ML estimates for real and hypothetical materials (not first-principles results).

Ni2Si (100) [Pnma]/KAs (001) [P212121] contact by ML-r2SCAN+rVV10 with HSE06 band edges (remark: this method failed a lab check) => φBn 0.75 eV